Estimates from a network trained on simulations for possibly hypothetical materials

With ML-r2SCAN, we obtain for Br3 H3 Pb1 S1 (space group Cm, monoclinic) a high-frequency dielectric constant ε<sub>∞</sub> (r2SCAN) of 4.13.
Calculations on Al1 Be3 Cu1 O9 Se2 (space group P6<sub>3</sub>mc, hexagonal) with ML-r2SCAN yield a high-frequency dielectric constant ε<sub>∞</sub> (r2SCAN) of 3.72.
Calculations on ZnMnGa4S8 (space group C2) with ML-HSE06 yield an electronic part of the relative permittivity (ε<sub>el</sub>) of 5.28.
With ML-HSE06, we obtain for Sr6MnSb(BO3)6 (space group P-1) an electronic part of the relative permittivity (ε<sub>el</sub>) of 3.14.
With ML-HSE06, we obtain for Ni1 Rb2 S4 Ta1 (space group Fddd, orthorhombic) an electronic part of the relative permittivity (ε<sub>el</sub>) of 3.94.
Calculations on Li1 O5 Ti1 V1 (space group Pnma, orthorhombic) with ML-r2SCAN yield an electronic part of the relative permittivity (ε<sub>el</sub>) of 4.52.
With ML-HSE06, on the structure from r2SCAN+rVV10, we obtain for K1 Sb1 Se2 (space group R-3m, rhombohedral) a high-frequency dielectric constant (HSE06) of 9.1.
Calculations on Ca1 Mg1 O6 Te2 (space group Pnma, orthorhombic) with ML-r2SCAN yield an electronic part of the relative permittivity (ε<sub>el</sub>) of 3.57.
Calculations on ordered Hg<sub>0.25</sub>Cd<sub>0.75</sub>Te (space group I-42m, tetragonal) with ML-HSE06 yield an electronic part of the relative permittivity (ε<sub>el</sub>) of 7.95.
With ML-HSE06, we obtain for barium cadmium pyrophosphate (BaCdP<sub>2</sub>O<sub>7</sub>) (space group P-1, triclinic) an electronic part of the relative permittivity (ε<sub>el</sub>) of 2.81.
Calculations on Rb2Pb2Ge2O7 (space group P21) with ML-r2SCAN yield a high-frequency dielectric constant ε<sub>∞</sub> (r2SCAN) of 3.40.
With ML-r2SCAN+U and HSE06, we obtain for Fe1 O4 Si1 Zn1 (space group Imma, orthorhombic) an electronic part of the relative permittivity (ε<sub>el</sub>) of 3.54.
Calculations on La1 O1 Se2 Ti1 (space group P-1, triclinic) with ML-r2SCAN yield a high-frequency dielectric constant ε<sub>∞</sub> (r2SCAN) of 9.0.
With ML-HSE06, we obtain for Ba1 Cu4 Mn3 O12 (space group C2, monoclinic) an electronic part of the relative permittivity (ε<sub>el</sub>) of 7.09.
Calculations on Y2TaBe2AsO10 (space group P21/c) with ML-r2SCAN yield an electronic part of the relative permittivity (ε<sub>el</sub>) of 3.91.
With ML-HSE06, we obtain for Ba2Fe(OH)6 (space group P212121) an electronic part of the relative permittivity (ε<sub>el</sub>) of 2.96.
With ML-r2SCAN, we obtain for huntite CaMg<sub>3</sub>(CO<sub>3</sub>)<sub>4</sub> a high-frequency dielectric constant ε<sub>∞</sub> (r2SCAN) of 2.65.
With ML-r2SCAN, we obtain for ordered Na<sub>0.5</sub>Li<sub>0.5</sub>F (space group Pnma, orthorhombic) a high-frequency dielectric constant ε<sub>∞</sub> (r2SCAN) of 1.88.
Calculations on Al1 Hf3 N5 (space group Pnma, orthorhombic) with ML-r2SCAN yield an electronic part of the relative permittivity (ε<sub>el</sub>) of 7.67.
Calculations on PbAgAuF6 (space group C2) with ML-HSE06 yield an electronic part of the relative permittivity (ε<sub>el</sub>) of 3.37.
Calculations on Cr4 Ge2 O24 Ti7 (space group R32, rhombohedral) with ML-r2SCAN yield an electronic part of the relative permittivity (ε<sub>el</sub>) of 5.83.
Calculations on Cu1 O4 Y2 (space group P4/ncc, tetragonal) with ML-PBEsol+U yield an electronic part of the relative permittivity (ε<sub>el</sub>) of 5.55.
With ML-r2SCAN, we obtain for C2 La1 P1 (space group C2/c, monoclinic) an electronic part of the relative permittivity (ε<sub>el</sub>) of 8.3.
Calculations on Li4 Pu1 S8 Sc3 (space group R-3m, rhombohedral) with ML-r2SCAN and r2SCAN+rVV10 yield an electronic part of the relative permittivity (ε<sub>el</sub>) of 6.54.
With ML-HSE06, we obtain for Hf1 K6 Sb1 Ta2 Ti2 (space group Imma, orthorhombic) an electronic part of the relative permittivity (ε<sub>el</sub>) of 7.80.
Calculations on Cs2 K6 P3 Rb1 (space group Pmmn, orthorhombic) with ML-r2SCAN yield an electronic part of the relative permittivity (ε<sub>el</sub>) of 5.61.
Calculations on B2 Ni1 O5 Sr1 (space group P2<sub>1</sub>/c, monoclinic) with ML-r2SCAN yield an electronic part of the relative permittivity (ε<sub>el</sub>) of 3.20.
With ML-HSE06, we obtain for Na3Mg6H24Ir4Pd3 (space group P-1) an electronic part of the relative permittivity (ε<sub>el</sub>) of 5.69.
Calculations on O5 Ta1 V1 (space group Cc, monoclinic) with ML-r2SCAN yield an electronic part of the relative permittivity (ε<sub>el</sub>) of 4.66.
With ML-HSE06, we obtain for Mg4Zn3Hg3Te2S8 (space group R-3) an electronic part of the relative permittivity (ε<sub>el</sub>) of 5.83.
Calculations on B3 O6 Sc1 (space group Ibam, orthorhombic) with ML-r2SCAN yield an electronic part of the relative permittivity (ε<sub>el</sub>) of 3.26.
With ML-HSE06, we obtain for Al2 Ra1 Se4 (space group Cccm, orthorhombic) an electronic part of the relative permittivity (ε<sub>el</sub>) of 4.63.